Output of a DFT surrogate (not calculations).

Crystal	Space group	Case	Method	Remark	Result
Au3Ca on amorphous HfO2	-	-	ML-r²SCAN	a learned potential made the glass	unrelaxed W_sep 1.87 J m-2
NaIn3P2Se2	P-4m2, tetragonal	-	ML-HSE06 with spin-orbit coupling where it matters, averaged at 300 K, over all directions	-	direction-averaged hole mass from HSE06 0.71 m_e
Al3AsS3	Cm	(010) surface	ML-r²SCAN	-	γ_surf 0.65 J m-2
Sr2CeVO7	I41md	-	ML-r2SCAN+U	-	E_f -3.04 eV per atom